Estimated by a model fitted to DFT

Q: What does ML-estimated r2SCAN+rVV10 give for a film of P4/mmm MnGa(001) on I$\bar{4}$2d MgGeAs$_2$(110) (remark: this method failed a lab check: work of separation)?
A: The W$_{sep}$ is 2.28 J m⁻².

Task: estimate the ML-estimated r2SCAN+rVV10 result for a film of Cmcm HfSi$_2$(001) on Fm$\bar{3}$m MgS(100) (remark: this method failed a lab check: work of separation).
Answer: W$_{sep}$ 0.87 J m⁻²